Values estimated by a neural network for real and hypothetical materials (not simulated directly)

A nitrogen-for-phosphorus substitution (N_P) in ordered BeSiAs1.5P0.5 (space group No. 5) was studied in ML-r2SCAN with HSE06 band edges (remark: further charges may be stable), where its charge-state transition level (0/-1) referenced to the VBM equals 1.58 eV.
an YZn3 contact on Si (100), with segregated Ga was studied in ML-r2SCAN with HSE06 band edges (remark: this method failed a lab check), where its E_c − E_F at the interface equals 0.24 eV.
a (010)-oriented Al5Co6Fe surface (space group No. 65) was studied in ML-RPBE, where its H adsorption energy (RPBE) equals -0.48 eV.
amorphous Si81Ti16Y3 oxide was studied in an ML model of a learned potential, where its density equals 2.37 g cm⁻³.
Within ML-r2SCAN+rVV10, Li2CO3 (001) (zabuyelite type) with a Sb (0001) overlayer (remark: this method failed a lab check) is found to have a work of separation of 0.21 J/m^2.
Within ML-DFT (r2SCAN), Ca2Si9B36N (space group No. 8) is found to have a K_0 of 173 GPa.
Within ML-DFT (r2SCAN), a-FeNiB (atomic ratio Fe:Ni:B = 57:32:11) (remark: a learned potential made the glass) is found to have a density of 7.89 g cm⁻³.
TaRu on Ga2AsSb(110) was studied in ML-r2SCAN with HSE06 band edges (remark: this method failed a lab check), where its E_c − E_F at the interface equals 0.11 eV.
Within ML-DFT (r2SCAN), Pt4Pd5Br (space group No. 38) is found to have a plasma energy of 3.47 eV.
Within ML-DFT (r2SCAN), a (112)-oriented Sn2Au2Th surface (space group No. 129) is found to have a surface energy σ of 0.71 J/m^2.
cubic Rb2Se (110)/tetragonal ZnP2 (001) was studied in ML-r2SCAN+rVV10 (remark: this method failed a lab check), where its work of separation equals 0.59 J/m^2.
Within ML-r2SCAN and r2SCAN+rVV10, KTlN2O5F2 (space group P-1) is found to have an electronic contribution to the dielectric constant of 2.62.
Within ML-r2SCAN+rVV10, Ag19Cd4Br24Cl3 (space group No. 31) is found to have an effective mass (holes) of 2.13 m_0.
Ti6NaN7 (space group No. 160) was studied in ML-DFT (r2SCAN), where its G-modulus equals 146 GPa.
Within ML-DFT (r2SCAN), ScZnAg2F7 (space group No. 44) is found to have a r2SCAN electronic dielectric constant of 2.60.
Within ML-hybrid DFT (HSE06), ordered Li0.75Na0.25Br (space group No. 31) is found to have an estimated band gap of 5.96 eV.
HgCd3Zn2Te6 (space group No. 14) was studied in ML-DD-r2SCANH with spin-orbit coupling, where its estimated band gap equals 1.50 eV.
Within ML-DFT (r2SCAN), Ta3Ti on amorphous Al2O3 (remark: a learned potential made the glass) is found to have a rigid work of separation of 3.46 J/m^2.
Within ML-r2SCAN with HSE06 band edges, Cu on Zn's site in ZnTe (space group P42/mnm) (remark: further charges may be stable) is found to have a charge-state transition level (+1/0) referenced to the VBM of 0.01 eV.
Within ML-r2SCAN+rVV10, CaSbS2Br (space group No. 12) is found to have an average LTC at 300 K excluding isotope scattering, from r2SCAN Boltzmann transport calculations of 1.69 W m-1 K-1.
LiTmS2 (space group No. 62) was studied in ML-hybrid DFT (HSE06), where its electronic contribution to the dielectric constant equals 4.82.
Within ML-DFT (r2SCAN), Eu3PaTa2O12 (space group C2) (at 300 K) is found to have a κ_lat without phonon-isotope scattering of 3.8 W m-1 K-1.
Within ML-r2SCAN+rVV10, AgCd2AlSe4 (space group Pmn21) (temperature: 300) is found to have an average LTC at 300 K excluding isotope scattering, from r2SCAN Boltzmann transport calculations of 1.18 W m-1 K-1.
CoZr3Ti3As2 (space group No. 189) was studied in ML-DFT (r2SCAN), where its plasma energy equals 2.69 eV.
Within ML-DFT (r2SCAN), Tm2BaSe4 (space group No. 62) is found to have a heat of formation of -2.32 eV/atom.
Within an ML model of the study of a defect (r2SCAN, against HSE06's band edges, with one trapped carrier's self-interaction removed), the sodium interstitial (Na_i) in beta-Mo2ZrO8 (remark: further charges may be stable) is found to have an energy of formation of the defect with the Fermi energy at the gap centre, in the growth limit that favours it of -0.35 eV.
Within ML-hybrid DFT (HSE06), SrPt(BO3)2 (space group R-3) is found to have an estimated band gap of 4.00 eV.
a-HfO2 with a CoIn overlayer was studied in ML-DFT (r2SCAN) (remark: a learned potential made the glass; this method failed a lab check), where its effective work function equals 4.01 eV.
PbGe0.75Ti0.25O3/BiSc0.75Ga0.25O3 (substrate: LaAl0.5Ga0.5O3(001)) was studied in an ML model of a dielectric-dependent hybrid + spin-orbit coupling (remark: this method failed a lab check), where its CBO (BiGa0.25Sc0.75O3 relative to PbTi0.25Ge0.75O3) equals 0.88 eV.
Within ML-DFT (r2SCAN), W3Al2SmNdO11 (space group No. 40) is found to have an effective mass (holes) of 2.96 m_0.
AlBiGd2O6 (space group No. 148) (at 300 K) was studied in ML-DFT (r2SCAN), where its κ_lat without phonon-isotope scattering equals 2.33 W m-1 K-1.
a (010)-oriented WNb2O8 surface (space group No. 31) was studied in ML-DFT (r2SCAN), where its valence band maximum below the vacuum level equals 7.72 eV.